# Learned estimates of DFT results for materials that may not exist (not first-principles results)

FeRh2Ir9 (P4/mmm, #123) was studied in ML-DFT (r2SCAN), where its plasma frequency equals 5.10 eV.

Y2RuSi2 (C2/m, #12) was studied in ML-DFT (r2SCAN), where its plasma frequency equals 2.06 eV.

PdNbTe5 (Cmcm, #63) was studied in ML-r²SCAN+rVV10, where its plasma frequency equals 3.19 eV.

Zr4IrN2 (P31) was studied in ML-DFT (r2SCAN), where its plasma frequency equals 2.26 eV.

Within ML-DFT (r2SCAN), Hf2ZrTa3Mn8Co6 (R3, #146) is found to have a plasma frequency of 1.69 eV.

Within ML-DFT (r2SCAN), Mg7MnAl7Pt2Rh7 (Pnma, #62) is found to have a plasma frequency of 3.24 eV.

Within ML-DFT (r2SCAN), HfCrIn3Pd12Pt3 (C2/m) is found to have a plasma frequency of 2.92 eV.

Within ML-DFT (r2SCAN), Y7Fe2Se2 (Imm2) is found to have a plasma frequency of 1.20 eV.

Within ML-DFT (r2SCAN), ZnPbSbAs (Cc, #9) is found to have a plasma frequency of 0.57 eV.

Within ML-DFT (r2SCAN), SrHf3Mg7Sc3Au23 (Imm2) is found to have a plasma frequency of 3.57 eV.

Within ML-DFT (r2SCAN), OAu2Zn8 (C2/m) is found to have a plasma frequency of 5.72 eV.

In3Ti2Sn2 (C2/m, #12) was studied in ML-DFT (r2SCAN), where its plasma frequency equals 2.68 eV.

ZrNb2Ni3 (P4/mmm, #123) was studied in ML-DFT (r2SCAN), where its plasma frequency equals 5.15 eV.

Mo4Ir3 (P6/mmm, #191) was studied in ML-DFT (r2SCAN), where its plasma frequency equals 5.58 eV.

Within ML-DFT (r2SCAN), IST (Immm, #71) is found to have a plasma frequency of 5.87 eV.

Within ML-DFT (r2SCAN), TiNiIrAu3 (Cmmm, #65) is found to have a plasma frequency of 3.51 eV.

Within ML-DFT (r2SCAN), Ir4PdAu (C2/c, #15) is found to have a plasma frequency of 4.40 eV.

Within ML-DFT (r2SCAN), Mo4CuGaMn2 (P-6m2) is found to have a plasma frequency of 2.91 eV.

HfW2 (Fd-3m, #227) was studied in ML-DFT (r2SCAN), where its plasma frequency equals 4.71 eV.

Within ML-DFT (r2SCAN), BeHfAs2 (R-3m, #166) is found to have a plasma frequency of 2.69 eV.

Sb2P (Pnma) was studied in ML-DFT (r2SCAN), where its plasma frequency equals 4.87 eV.

La5Ta2SbN7 (P-3m1, #164) was studied in ML-r²SCAN, from the Fermi surface, where its mean plasma frequency equals 2.84 eV.

Within ML-DFT (r2SCAN), Ti8Ni3Ru (P4/mmm, #123) is found to have a plasma frequency of 3.68 eV.

Sb2Te (P-3m1) was studied in ML-r²SCAN+D4, from the Fermi surface, where its mean plasma frequency equals 6.51 eV.

Within ML-DFT (r2SCAN), Mg2NiIr2Ga (Cmcm) is found to have a plasma frequency of 3.90 eV.

Within ML-DFT (r2SCAN), Sc2AgHg (Fm-3m) is found to have a plasma frequency of 4.61 eV.

MgPd2Pt5Rh2Au2 (P4/mmm) was studied in ML-DFT (r2SCAN), where its plasma frequency equals 5.10 eV.

Within ML-DFT (r2SCAN), Th5Ge3 (P63/mcm, #193) is found to have a plasma frequency of 2.80 eV.

Cr2NiRu6 (Fmmm) was studied in ML-DFT (r2SCAN), where its plasma frequency equals 4.70 eV.

Within ML-DFT (r2SCAN), AgAu4Bi (P6/mmm) is found to have a plasma frequency of 6.23 eV.

YTaGe (P4/nmm, #129) was studied in ML-DFT (r2SCAN), where its plasma frequency equals 3.59 eV.

Within ML-r²SCAN+rVV10, PdTa4S8 (P63/mmc, #194) is found to have a plasma frequency of 2.12 eV.